formula, symmetry, case, functional, ionisation energy [eV]
N2O5Zr4, C2/m, (111) surface, ML-r²SCAN, 5.81
Ba3PbS4, Cmmm, (201) surface, ML-r²SCAN, 4.27
MgO3Sn, R-3, (0001) surface, ML-r2SCAN+rVV10, 6.27
AsCl4K10NS8, Imm2, (112) surface, ML-r²SCAN, 4.01
CdCr3S4, Pmn21, (010) surface, ML-r²SCAN, 4.78
Cl5IrNi, Fddd, (311) surface, ML-r2SCAN+U+rVV10, 6.60
O6RuSi, P21/c, (11-1) surface, ML-r²SCAN, 8.16
HfRaS3, Pm-3m, (211) surface, ML-r2SCAN+rVV10, 5.86
Sc2Te2O7, P21/m, (001) surface, ML-r2SCAN+rVV10, 5.75
CaSbO2I, P21, (001) surface, ML-r2SCAN+rVV10, 6.49
BeS, Pa-3, (111) surface, ML-r²SCAN, 6.56
Mg3CdSe4, I-42m, (001) surface, ML-r2SCAN+rVV10, 6.30
Cs2BaTe2, R-3m, (11-26) surface, ML-r²SCAN, 3.53
CrO3, P212121, (011) surface, ML-r²SCAN, 8.85
LaSe3V, Pnma, (001) surface, ML-r²SCAN, 4.92
KCaRhBr6, P21, (001) surface, ML-r²SCAN, 6.42
F6LiNa2Nb2Ta, P21/c, (001) surface, ML-r²SCAN, 2.55
O5Sc2Zn2, C2/c, (011) surface, ML-r2SCAN+D4, 6.04
C2Cs2MgO6, R-3m, (0001) surface, ML-r²SCAN, 3.37
HfO3Se, Pna21, (320) surface, ML-r2SCAN+U, 6.00
NaRh2OF5, I-4m2, (110) surface, ML-r²SCAN, 5.93
BaHfO6Sb2, P-3m1, (11-20) surface, ML-r²SCAN, 5.70
AcKS2, R-3m, (10-14) surface, ML-r2SCAN+rVV10, 4.82
BiMnO5V, P-1, (001) surface, ML-r²SCAN, 5.25
BiLiO2, R-3m, (0001) surface, ML-r²SCAN, 4.23
NaLiSiF6, C2/m, (310) surface, ML-r²SCAN, 9.17
C14H14O2S2, P-1, (12-1) surface, ML-r2SCAN+U, 5.46
Ce2LaRb3S6, C2/m, (20-1) surface, ML-r2SCAN+rVV10, 1.88
LaO2, P21/c, (100) surface, ML-r2SCAN+rVV10, 5.20
Cl2Mg, Pnma, (001) surface, ML-r2SCAN+rVV10, 8.27
spinel Lu2MnS4, -, (100) surface, ML-r²SCAN, 5.75
K6MnS4, P63mc, (10-12) surface, ML-r2SCAN+rVV10, 2.08